These calculated values have been blurred a little, so none is exact.

Evaluating the binding energy of the complex (positive means attraction) for Hf_Zr^{×} + Si_Zr^{•} ⇌ (Hf_Zr–Si_Zr)^{•} for a pair made of a Hf atom occupying a Zr lattice site and a Si atom occupying a Zr lattice site in monoclinic ZrO2 (P2_1/c, monoclinic) with approximate r²SCAN gives about 0.03 eV.
Using approximate r²SCAN+rVV10, we find that the ideal work of separation for P42/mnm GeO2(110) on Fd-3m C(110) is about 1.7 J/m^2.
The approximate r²SCAN+rVV10 with HSE06 band edges result for the conduction band discontinuity ΔEc (positive if higher in the film) of c-BN(110) on a tetragonal GeO2(110) substrate is 4.24 eV.
For a pair made of a F atom occupying an O lattice site and a Mo atom occupying an In lattice site in c-In2O3, the approximate PBE0 binding energy of the complex (positive means attraction) for F_O^{•} + Mo_In^{•••} ⇌ (F_O–Mo_In)^{••••} is -0.86 eV.
The predicted binding energy of the complex (positive means attraction) for La_Hf′ + Si_Hf′′ ⇌ (La_Hf–Si_Hf)′′′ for a pair made of a La atom occupying a Hf lattice site and a Si atom occupying a Hf lattice site in ordered Hf0.5Zr0.5O2 (Pc, monoclinic, an ordered alloy) (remark: some electrons of La_Hf–Si_Hf(-3) may be the host's own; some electrons of Si_Hf(-2) may be the host's own), using approximate r²SCAN, is about -0.21 eV.
For the p-type barrier height of monolayer arsenene on Cd(0001) (remark: this method failed a lab check: a barrier's change between two contacts, against spectra), approximate r²SCAN+rVV10 with HSE06 band edges yields 1.64 eV.
Entry for the interface of Si on Si0.75Ge0.25(001) (remark: the alloy is an ordered stand-in): approximate HSE06 valence band discontinuity ΔEv (positive if higher in Si) = about -0.20 eV.
We consider a-Al2O3 covered by crystalline HfTa, with 4.5 interfacial O atoms per nm² (remark: a learned potential made the glass), for which the approximate r²SCAN unrelaxed W_sep is about 3.06 J/m^2.
The (+4/+3) defect level below the bottom of the conduction band for a pair made of an As atom occupying a Si lattice site and a Cl atom occupying a C lattice site in 4H-SiC (remark: As_Si–Cl_C(+4) may not be converged), according to approximate HSE06, is about 2.83 eV.
The short answer is that the approximate r²SCAN+rVV10 with HSE06 band edges conduction band discontinuity ΔEc (positive if higher in the top layer) for a BN/WSe2 van der Waals heterostructure is 2.35 eV.
In the case of the interface of Si0.5Ge0.5 on Si(110) (remark: the alloy is an ordered stand-in), the valence band discontinuity ΔEv (positive if higher in Si0.5Ge0.5) from approximate r²SCAN is 0.5 eV.
As for a PtTeSe/PdSe2 van der Waals heterostructure (remark: this method failed a lab check: barrier for holes), the valence band discontinuity ΔEv (positive if higher in the bottom layer) with approximate r²SCAN+rVV10 with HSE06 band edges comes out at -0.2 eV.
[approximate r²SCAN (VASP, on a learned potential's structure, cutoff ev: 450, mesh ang: 32, semicore: True)] The ΔE_seg per defect for a (11-24) grain boundary in Ru with S in hole 2 is -1.99 eV.
Using approximate r²SCAN, we find that the binding energy of the complex (positive means attraction) for C_O^{••} + S_O^{×} ⇌ (C_O–S_O)^{••} for C on O's site next to S on O's site in alpha-quartz SiO2 (P3221) (remark: the host may rearrange around C_O–S_O(+2)) is about 2.47 eV.
What does approximate r²SCAN+rVV10 with HSE06 band edges give for the valence band discontinuity ΔEv (positive if higher in the bottom layer) of a PtTeSe/ZrSe2 van der Waals heterostructure (remark: this method failed a lab check: barrier for holes)? about -0.3 eV.
The value we adopt for the approximate HSE06 (Ansatz, on a learned potential's structure, coarse mesh) ΔE_seg per defect of the N-doped W Σ5(100) twist GB (interstitial site 2) is about -3.85 eV.
